Calculated results with some random noise added

- monoclinic hafnium dioxide, nitrogen-on-oxygen substitution next to the oxygen vacancy: approximate HSE06 (remark: N_O–v_O(+6) may not be converged; the host may rearrange around N_O–v_O(+5)) trap level E<sub>t</sub> − E<sub>v</sub> (6+/5+) 1.03 eV